Machine-learning estimates for known or invented materials (not first-principles results).

When InGaN2(010) [wurtzite (10-10)] grown on Ag2BaGeS4(001) is calculated with ML-r²SCAN+rVV10 (remark: this method failed a lab check), the work of separation is 1.03 J m⁻².
When monoclinic Sc2O2(SO4) [C2/c] is calculated with ML-r2SCAN, the high-frequency dielectric constant ε∞ is 3.72.
We ran ML-r²SCAN+rVV10 on Nb(110) on C(111) (diamond structure) (remark: this method failed a lab check) and found that its work of separation is 2.93 J m⁻².
We ran ML-r2SCAN on CsP2AtO8 [C2/m] and found that its effective mass (holes) is 3.8 m_0.
We ran ML-r2SCAN on a neutral C vacancy in NdMn4C4 [P1] (C-rich) and found that its formation energy is 0.89 eV.
We ran ML-r2SCAN on the (110) face of tetragonal Pt2AuAl [P4/mmm] and found that its E_vac − EF is 5.01 eV.
When amorphous Ge4Si8Se71S17 is calculated with ML-r²SCAN+rVV10 (remark: a learned potential made the glass), the E-modulus is 11.2 GPa.
When Zr15V3Cr8Mo19 [Cccm] is calculated with ML-r2SCAN, the bulk elastic modulus is 165 GPa.
We ran ML-r²SCAN+rVV10 on LiAlTeSe [I212121] and found that its electron band mass is 0.41 m_0.
We ran ML-r²SCAN with HSE06's shift on amorphous arsenic-antimony-tellurium-selenium (15 at.% As, 57 at.% Sb, 21 at.% Te and 7 at.% Se) (remark: a learned potential made the glass; this method failed a lab check) and found that its predicted Tauc gap is 0.31 eV.
When monoclinic Ca5Zr4Tl2GaGe2C2 [C2/m] is calculated with ML-r²SCAN, quasi-harmonic to first order, the direction-averaged linear expansion coefficient αL(300 K) computed with the r2SCAN functional is 10.5 10⁻⁶/K.
We ran an ML model of a dielectric-dependent hybrid with spin–orbit coupling on SrTiO3/BaZrO3 on KNb0.5Sb0.5O3(001) (remark: this method failed a lab check) and found that its ΔEv (SrTiO3 relative to BaZrO3) is 0.59 eV.